Surrogate-model predictions

At the ML-estimated r²SCAN+rVV10 level, TiSe$_{2}$(0001) with a LaGa$_{2}$(0001) overlayer shows a work of separation (WoS) of 2.3 J/m². At the ML-estimated r²SCAN+rVV10 level, Cs$_{2}$TeBr$_{6}$(111) with a BaMg$_{2}$P$_{2}$(0001) overlayer shows a work of separation (WoS) of 0.4 J/m².